Neural-network predictions for possibly hypothetical materials (not simulated directly).

cubic NaCl (110)/antifluorite Mg<sub>2</sub>Si (110) by ML-r2SCAN+rVV10 (remark: this method failed a lab check) -> work of separation 0.73 J/m²
NiMoO4 [P21/c] by ML-DFT (r2SCAN) -> hole mass 6.6 m_e
RbLiThTe3 [Cmcm] by ML-hybrid DFT (HSE06) -> predicted band gap 2.29 eV
Mn<sub>4</sub>LiGeSe<sub>3</sub>S<sub>3</sub> [P2<sub>1</sub>/c, no. 14] by ML-hybrid DFT (HSE06) -> predicted band gap 2.20 eV